Estimated by a model fitted to DFT

Crystal, Symmetry, Case, Theory, Result
monoclinic HfO2, -, Ba on Hf's site next to I on O's site, ML-predicted HSE06, binding energy (positive if they attract) (Ba_Hf(0) + I_O(+1) → Ba_Hf–I_O(+1)) 2.08 eV
SiO2, P3221, "H_i, q = -1, α-quartz", surrogate r2SCAN, activation energy for migration 0.75 eV